Please note that all values here are machine-learned estimates of the indicated method's results, not actual calculations or measurements. Some random noise has been added.

We report the ML-predicted HSE06 E_bind for neutral defects (energy released on pairing) for the Hf–Y complex (Hfᵢ–Y(Si)) in diamond cubic elemental silicon (No. 227) as about 2.14 eV.
For a system consisting of a vacant site bordered by two Sn and one Ga in substitutional positions in α-germanium, the ML-predicted HSE06 total complex binding energy (summed formation energies of the neutral constituents minus that of the neutral cluster) is 1.8 eV.
The ML-predicted HSE06 result for the trapping energy (energy released when the neutral cluster binds one more neutral interstitial) of an interstitial scandium atom bound to a single Al2V defect in diamond cubic Si is 2.0 eV.
Q: What is the ML-predicted HSE06 binding energy (neutral pair from neutral constituents, positive means attraction) for a pair made of a substitutional P dopant and a substitutional Br dopant in α-germanium? A: about 1.8 eV.
